Machine-learning estimates, not calculations

| Crystal | Functional | Remark | Work of separation [J/m²] |
|---|---|---|---|
| Pbam Ca2SnO4(010) grown on Pnma YCuS2(100) | ML-predicted r2SCAN+rVV10 | - | 0.99 |
| Pnnm Zr2Se(100) grown on Pnma IrSi(011) | ML-predicted r2SCAN+rVV10 | - | 2.22 |
| film of Ce(001) on C49-structured ZrSi2(001) | ML-predicted r2SCAN+rVV10 | this method has passed no lab check, and failed one on pairs that react | 2.68 |
| I4/mcm Fe2B(101) grown on P3121 BeF2(10-10) | ML-predicted r2SCAN+rVV10 | this method failed a lab check: work of separation | 0.67 |
| P63/mmc V2GaC(0001) grown on Immm CsO(010) | ML-predicted r2SCAN+rVV10 | this method failed a lab check: work of separation | 2.07 |
| P63/mmc Zr(0001) grown on Cccm SrGa2Te4(010) | ML-predicted r2SCAN+rVV10 | this method failed a lab check: work of separation | 1.44 |
| Fm-3m LaSe(100) grown on Pm-3m YPt3(100) | ML-predicted r2SCAN+rVV10 | - | 3.46 |
| I41/a CaMoO4(101) grown on Fm-3m LiBr(100) | ML-predicted r2SCAN+rVV10 | - | 0.41 |